Surrogate-model predictions

Formula & Theory & Remark & Separation work [J/m^2] \\
\hline
P6/mmm NbB2(10-11) on P-3m1 Hf2N2S(0001) & ML-estimated r²SCAN+rVV10 & this method failed a lab check: work of separation & 1.66 \\
Cmcm ScGe(111) on Im-3m K(100) & ML-estimated r²SCAN+rVV10 & - & 0.66 \\
hexagonal ZrNi$_{3}$ (10-11) grown on cubic Laves phase ScNi$_{2}$ (110) & ML-estimated r²SCAN+rVV10 & - & 4.51 \\
tetragonal InGaAs$_{2}$ (001) [zincblende (100)] grown on rhombohedral LiRhO$_{2}$ (10-14) & ML-estimated r²SCAN+rVV10 & - & 1.42 \\
hexagonal Ti (0001) grown on cubic YH$_{2}$ (110) & ML-estimated r²SCAN+rVV10 & - & 2.35 \\
Pnma PtGe(011) on R-3m NaLuS2(10-14) & ML-estimated r²SCAN+rVV10 & this method failed a lab check: work of separation & 0.68 \\
α-MoB (001) grown on orthorhombic PtGe$_{2}$ (101) & ML-estimated r²SCAN+rVV10 & - & 2.76 \\
rhombohedral RbTbS$_{2}$ (10-14) grown on tetragonal LaCuOSe (100) & ML-estimated r²SCAN+rVV10 & - & 0.99 \\
cubic Yb (111) grown on orthorhombic Nb$_{2}$B$_{3}$ (111) & ML-estimated r²SCAN+rVV10 & - & 2.64 \\
tetragonal SrHBr (001) grown on orthorhombic Ca$_{2}$Si (100) & ML-estimated r²SCAN+rVV10 & - & 0.31 \\
P-3m1 PtSe2(0001) on P-4m2 InGaAs2(100) [zincblende (110)] & ML-estimated r²SCAN+rVV10 & this method failed a lab check: work of separation & 0.32 \\
R3m NiS(11-20) on P4mm BaTiO3(100) & ML-estimated r²SCAN+rVV10 & this method failed a lab check: work of separation & 0.81 \\